ML-r2SCAN gives tetragonal CaMg11 (I4_1/amd, no. 141) a ρλ along the worst axis of 25.7 ×10⁻¹⁶ Ω m².
ML-r2SCAN predicts that monoclinic Ca3La5Ga2CuAu3 (C2/m, no. 12) has an rms Fermi velocity ⟨v_F²⟩^(1/2) of 2.48 ×10⁵ m/s.
ML-r2SCAN gives tetragonal AgCu4Si3 (P4/mmm, no. 123) a Fermi-level density of states of 0.282 per eV per atom.
ML-r2SCAN gives Ca3Sc2Pd3O11 (P-1) a vibrational free energy F_vib at T = 1000 K of -213 meV per atom.
ML-r2SCAN+U shifted to the HSE06 gap gives triclinic KLi7Ta2B2O12 (P-1, no. 2) a direct absorption edge (α = 1 μm⁻¹) of 6.32 eV.
ML-r2SCAN gives orthorhombic Ca2La5As6Pt2Rh3 (Cmcm, no. 63) a longitudinal speed of sound of 4.26 km s⁻¹.
ML-r2SCAN+rVV10 predicts that GeSb2Se4 (R3m) has a vibrational free energy F_vib at T = 50 K of 19.4 meV per atom.
ML-r2SCAN predicts that hexagonal Y3Ti (P6_3/mmc, no. 194) has a ρλ of 25.7 ×10⁻¹⁶ Ω m².